* Ir(111) coating on Sn-terminated orthorhombic perovskite-type SrSnO3(010): ML-r2SCAN+rVV10 with HSE06 band edges electron injection barrier 1.38 eV
* Sr3Zr2MnIrO11 (space group C2/m): ML-r2SCAN clamped-ion dielectric permittivity ε(∞) 7.22
* Fddd BaAu2P4(001) on Fm-3m CaO(100): ML-r2SCAN+rVV10 with HSE06 band edges valence band offset (BaAu2P4 relative to CaO) 2.01 eV
* RbGaSBr2(001) surface (space group Pnma): ML-r2SCAN valence band maximum below the vacuum level 6.29 eV